Output of a DFT surrogate for possibly hypothetical materials:

Calculations on Pt6GaSb (P4/mmm) with ML-r2SCAN yield a plasma frequency of 2.30 eV.
With ML-r2SCAN, we obtain for BaSr2(AsO4)2 (R-3) (at 300 K) an isotopically pure lattice thermal conductivity of 1.35 W/(m K).